Estimates, from a fitted model

For each compound: ML-estimated longitudinal sound velocity [km·s⁻¹]; ML-estimated volume per atom [Å³ per atom]; ML-estimated Debye temperature [K]; ML-estimated formation enthalpy [eV atom⁻¹]; ML-estimated highest zone-centre phonon frequency [cm^-1]
Rb2K2MoO5, 3.70, 19.70, 230, -2.05, 830
half-Heusler HfSiNi, 5.6, 14.64, 438, -0.89, 390
Cu0.13Ag0.87InTe2 (space group I-42d), 3.22, 32.4, 163, -0.30, 180